Estimates for ideal, clean interfaces

ML-predicted r²SCAN+rVV10 predicts that orthorhombic FeP$_2$(101) covered by hexagonal WN(10$\bar{1}$0) (remark: this method failed a lab check: work of separation) has a work of separation of 1.43 J/m².
ML-predicted r²SCAN+rVV10 gives emplectite BiCuS$_2$(001) covered by orthorhombic HfSi$_2$(021) (remark: this method failed a lab check: work of separation) a work of separation of 1.13 J/m².
ML-predicted r²SCAN+rVV10 gives tetragonal Cu$_2$HgGeS$_4$(110) covered by hexagonal CrSi$_2$(10$\bar{1}$0) a work of separation of 2.1 J/m².
ML-predicted r²SCAN+rVV10 gives Re(0001) on TiAl-ended antiperovskite-type Ti$_3$AlN(111) (remark: this method has passed no lab check, and failed one on pairs that react) a work of separation of 5.21 J/m².
ML-predicted r²SCAN+rVV10 predicts that P-3m1 Ti2O(01-11) on C2/m Nb2Se(100) has a work of separation of 2.42 J/m².
ML-predicted r²SCAN+rVV10 gives F-43m AlAs(110) on Pnma Nd2S3(101) a work of separation of 0.62 J/m².
ML-predicted r²SCAN+rVV10 gives tetragonal ScVO$_4$(110) covered by tetragonal WB(001) (remark: this method failed a lab check: work of separation) a work of separation of 1.03 J/m².
ML-predicted r²SCAN+rVV10 predicts that F-43m AlSb(110) on I-42d CuAlS2(110) has a work of separation of 0.59 J/m².
ML-predicted r²SCAN+rVV10 gives Pb(111) on C(111) (diamond structure) (remark: this method failed its lab check) a work of separation of 0.6 J/m².
ML-predicted r²SCAN+rVV10 gives cubic CsAu(110) covered by tetragonal CdSnAs$_2$(110) a work of separation of 0.73 J/m².
ML-predicted r²SCAN+rVV10 predicts that Pm-3m HoHg(111) on Fm-3m CoSi2(111) has a work of separation of 2.8 J/m².
ML-predicted r²SCAN+rVV10 predicts that orthorhombic Ag$_2$SO$_4$(001) covered by tetragonal NbPd$_3$(112) (remark: this method failed a lab check: work of separation) has a work of separation of 1.89 J/m².
ML-predicted r²SCAN+rVV10 gives marcasite-type OsSb$_2$(010) covered by hexagonal Ru$_2$B$_3$(10$\bar{1}$0) (remark: this method failed a lab check: work of separation) a work of separation of 2.49 J/m².
ML-predicted r²SCAN+rVV10 gives Zr(0001) on Y-ended YB2(0001) (aluminium diboride structure) (remark: this method has passed no lab check, and failed one on pairs that react) a work of separation of 2.51 J/m².
ML-predicted r²SCAN+rVV10 gives trigonal La$_2$O$_3$(0001) covered by L10 NbIr(110) (remark: this method failed a lab check: work of separation) a work of separation of 1.95 J/m².
ML-predicted r²SCAN+rVV10 predicts that orthorhombic InPO$_4$(011) covered by orthorhombic Bi$_2$TeO$_6$(010) has a work of separation of 1.22 J/m².
ML-predicted r²SCAN+rVV10 predicts that Pm-3m MgPd(111) on Im-3m Nb(100) has a work of separation of 3.51 J/m².
ML-predicted r²SCAN+rVV10 gives F-43m BeS(100) on P42/mnm MnF2(100) a work of separation of 1.25 J/m².
ML-predicted r²SCAN+rVV10 predicts that cubic YH$_2$(111) covered by orthorhombic Y$_4$C$_5$(010) has a work of separation of 2.38 J/m².
ML-predicted r²SCAN+rVV10 gives tetragonal Ti$_5$Te$_4$(110) covered by cubic PdCu$_3$(100) a work of separation of 1.77 J/m².
ML-predicted r²SCAN+rVV10 predicts that half-Heusler YNiSb(100) covered by rutile IrO$_2$(110) (remark: this method failed a lab check: work of separation) has a work of separation of 2.98 J/m².
ML-predicted r²SCAN+rVV10 gives TiO$_2$(101) [P4$_2$/mnm] covered by hexagonal ZrB$_2$(10$\bar{1}$1) (remark: this method failed a lab check: work of separation) a work of separation of 2.35 J/m².
ML-predicted r²SCAN+rVV10 predicts that R-3m Bi(0001) on P-6m2 NbN(10-10) has a work of separation of 0.55 J/m².
ML-predicted r²SCAN+rVV10 predicts that hexagonal PbI$_2$(0001) covered by orthorhombic Cu$_3$Ge(100) (remark: this method failed a lab check: work of separation) has a work of separation of 0.32 J/m².
ML-predicted r²SCAN+rVV10 gives tetragonal CdZnTe$_2$(112) [zincblende (110)] covered by tetragonal Nb$_5$Te$_4$(100) (remark: this method failed a lab check: work of separation) a work of separation of 0.18 J/m².
ML-predicted r²SCAN+rVV10 gives Im-3m Li(111) on I4/mcm Ta2Ni(110) a work of separation of 2.59 J/m².
ML-predicted r²SCAN+rVV10 predicts that cubic YPd$_3$(100) covered by tetragonal Hf$_5$Te$_4$(110) has a work of separation of 2.4 J/m².
ML-predicted r²SCAN+rVV10 gives monoclinic Gd$_3$BiO$_3$(100) covered by fcc Rh(100) (remark: this method failed a lab check: work of separation) a work of separation of 2.99 J/m².
ML-predicted r²SCAN+rVV10 predicts that cubic HoTe(100) covered by orthorhombic V$_3$B$_4$(001) has a work of separation of 2.44 J/m².
ML-predicted r²SCAN+rVV10 predicts that Pm-3m Cu3Au(100) on P4/mmm NbIr(101) has a work of separation of 3.83 J/m².
ML-predicted r²SCAN+rVV10 gives monoclinic ZnAs$_2$(100) covered by fcc Al(100) (remark: this method failed a lab check: work of separation) a work of separation of 0.91 J/m².
ML-predicted r²SCAN+rVV10 predicts that orthorhombic Bi$_2$TeO$_6$(010) covered by L12 Ni$_3$Si(100) (remark: this method failed a lab check: work of separation) has a work of separation of 2.58 J/m².